Within ML-r2SCAN meta-GGA, a CaGaAl(101) slab in P4/nmm is found to have a surface energy of 0.88 J/m2.
Within ML-r2SCAN+rVV10, Ta-Nb-Al-O glass (cation ratio Ta:Nb:Al = 88:7:5) (remark: a learned potential made the glass) is found to have a Young's modulus of 90 GPa.